Neural-network predictions for real and hypothetical materials.

Formula; Symmetry; System; Method; Vacuum work function [eV]
Pt3CuB; C2/m; (021) surface; ML-DFT (r2SCAN); 5.3